Machine-learning estimates, not calculations

I41/amd MoB(001) on R-3m RbLaS2(10-14) by surrogate r2SCAN+rVV10 (remark: this method failed a lab check: work of separation) -> work of separation W_sep 1.08 J m⁻²
Fm-3m Ac(100) on Fm-3m Pt(110) by surrogate r2SCAN+rVV10 -> work of separation W_sep 4.75 J m⁻²
cubic LaSb (100) covered by ε-Cu15Si4 (100) by surrogate r2SCAN+rVV10 -> work of separation W_sep 1.67 J m⁻²
tetragonal Ta2Si (101) covered by hexagonal ZrB2 (0001) by surrogate r2SCAN+rVV10 -> work of separation W_sep 5.14 J m⁻²